## BaTaInGa4Ir3 [P4mm, #99]
ML-r2SCAN meta-GGA results
imaginary part of the dielectric constant due to interband transitions at 0.75 eV: 32.7

## La2AuGa10 [I4/mmm, #139]
ML-r2SCAN meta-GGA results
imaginary part of the dielectric constant due to interband transitions at 0.75 eV: 55

## Sc2NiZn [Fm-3m, #225]
ML-r2SCAN meta-GGA results
imaginary part of the dielectric constant due to interband transitions at 0.75 eV: 24.7

## Sc4Si3Ga [P21/m, #11]
ML-r2SCAN meta-GGA results
imaginary part of the dielectric constant due to interband transitions at 0.75 eV: 27.8

## Nb2RhNi [P4/mmm]
ML-r2SCAN meta-GGA results
imaginary part of the dielectric constant due to interband transitions at 0.75 eV: 39.4

## Ba2NiReO6 [Fm-3m]
ML-r2SCAN+U results
imaginary part of the dielectric constant due to interband transitions at 0.75 eV: 0.238

## Sc3Mg4Ga [Immm]
ML-r2SCAN meta-GGA results
imaginary part of the dielectric constant due to interband transitions at 0.75 eV: 44.3

## Hf3TaGa2 [Fmm2]
ML-r2SCAN meta-GGA results
imaginary part of the dielectric constant due to interband transitions at 0.75 eV: 35.5

## Y4Sb3Te [P63/mmc, #194]
ML-r2SCAN+rVV10 results
imaginary part of the dielectric constant due to interband transitions at 0.75 eV: 11.1

## AuTaS3 [Cmcm]
ML-r2SCAN meta-GGA results
imaginary part of the dielectric constant due to interband transitions at 0.75 eV: 3.35

## Ru2ZrSc [Pm, #6]
ML-r2SCAN meta-GGA results
imaginary part of the dielectric constant due to interband transitions at 0.75 eV: 27.6

## Y2RuLu [P42/m, #84]
ML-r2SCAN meta-GGA results
imaginary part of the dielectric constant due to interband transitions at 0.75 eV: 43.4